Predictions of a model fitted to DFT for real and hypothetical materials.

- Sn2Bi2O7 (C2/m): ML-DFT-r2SCAN ε_elec from r2SCAN 4.8
- huntite (CaMg3(CO3)4), (Ca_Mg + Mg_Ca) defect complex, charge: 0: ML-DFT-r2SCAN formation energy of a close antisite pair 1.4 eV
- CrVO4 (chromium vanadate) (Cmcm), (112)-oriented surface: ML-r2SCAN+U ionisation energy 6.8 eV
- Na4Y3CoO8 (R-3m): ML-r2SCAN+U electron effective mass m* 2.7 m0
- TiOs on H-terminated diamond(001): ML-r2SCAN with HSE06 band edges (remark: this method failed a lab check) φ_Bn 4.6 eV
- Zr2Ga2Pb3W3S12O8 (P-1), temperature: 300: ML-DFT-r2SCAN isotopically pure average lattice thermal conductivity at room temperature (r2SCAN, BTE) 1.1 W m-1 K-1
- amorphous Si0.8Sc0.2O1.01N0.59: ML-r2SCAN with HSE06's shift (remark: a learned potential made the glass; this method failed a lab check) predicted Tauc optical gap 4.7 eV
- cubic NaI (100) covered by cubic YH2 (111): ML-r2SCAN+rVV10 with HSE06 band edges (remark: this method failed a lab check) φ_Bn 0.7 eV
- Th5Si4 (Pnma): ML-DFT-r2SCAN shear modulus μ 40 GPa
- Zn2GeSnP4 (I-4), Ge-on-Zn antisite (GeZn): ML-r2SCAN with HSE06 band edges (remark: further charges may be stable) ε(+/0) − E_v 1.3 eV
- amorphous SiO2/HfO2 with an oxide layer of 75% Ge and 25% Pm: ML-DFT-r2SCAN (remark: a learned potential made the glass; this method failed a lab check; the HfO2 is largely crystalline) shift in threshold voltage -0.18 V
- amorphous Y51Si44Ta5 oxynitride with 11% N: an ML model of a learned potential mass density ρ_m 4.3 g/cm^3